Predictions of a model fitted to DFT for possibly hypothetical materials (not calculations).

crystal & space group & method & result \\
\hline
Zn2GeS4 & I-42m & ML-DFT (r2SCAN) & ionic dielectric constant 2.94 \\
K₃NaLiInS₄ & C2/c & ML-DFT (r2SCAN) & estimated volume deformation potential of the minimum direct band gap -2.52 eV \\
SrScAlO₄ & P2₁/c & ML-HSE06+D3 & estimated minimum direct energy gap 5.97 eV \\
Sr2Pt2Ga & Fdd2 & ML-DFT (r2SCAN) & spectral reflectance R(λ) at 650 nm 55.8 % \\